Surrogate-model predictions

Task: estimate the surrogate HSE06 result for C on O's site next to a vacancy of Si in HfSiO4 (I41/amd) (remark: shallow levels aren't counted).
Answer: transition level below conduction band (+5/+4) 6.02 eV